These calculated values have been blurred a little, so none is exact

diamond cubic Si (space group Fd-3m), B_Si-C_i complex / approximate HSE06 / charge-neutral pair binding energy: 1.87 eV
beta-Ga2O3, Ca on the Ga sublattice with In occupying one Ga site as its nearest neighbour / approximate HSE06 / pair binding energy at total charge +1: -0.15 eV
monoclinic ZrO2, Si-on-Zr substitution directly beside the Mg-on-Zr substitution / approximate HSE06 (remark: the host may rearrange around Mg_Zr–Si_Zr(0)) / charge-conserving binding energy for Mg_Zr(0) + Si_Zr(0) → Mg_Zr–Si_Zr(0): 0.68 eV
wurtzite AlN, substitutional Y on the Al sublattice beside Be at an Al site / approximate HSE06 / neutral complex dissociation energy: 0.36 eV